ML estimates for known or invented materials:

Within ML-DFT-r2SCAN, a single Cr ↔ Ge site swap in Cr13Ge3 (chromium germanide) (Pm-3m) (charge: 0) is found to have a formation energy of a close antisite pair of 1.05 eV.
The (103) surface of V2Nb3 (I4/mmm) was studied in ML-DFT-r2SCAN, where its surface energy γ equals 2.44 J m⁻².